Surrogate-model predictions for materials that may not exist (not calculations).

| crystal | method | remark | hole barrier from the first layer into the second [eV] |
|---|---|---|---|
| Al$_{x}$Ga$_{1-x}$Sb (x = 0.9375)/In$_{0.6875}$Al$_{0.0625}$Ga$_{0.25}$As$_{0.6875}$Sb$_{0.3125}$, strained to InP (001) | ML-HSE06+SOC | this method failed a lab check | 0.05 |
| AlAs0.3125P0.6875/GaAs0.4375P0.5625 on Ge(110) | ML-HSE06+SOC | this method failed a lab check | -0.63 |
| magnesium telluride/In$_{0.1875}$Al$_{0.8125}$As$_{0.6875}$Sb$_{0.3125}$, strained to InP (001) | ML-HSE06+SOC | this method failed a lab check | -0.66 |
| Al$_{0.125}$Ga$_{0.875}$As$_{0.8125}$P$_{0.1875}$/indium arsenide, strained to InP (001) | ML-HSE06+SOC | this method failed a lab check | -0.08 |